Formula & Symmetry & Theory & Density of states at the Fermi level with spin-orbit coupling [per eV per atom] \\
\hline
Al4GeSi & Cmc21 & ML-r²SCAN & 0.292 \\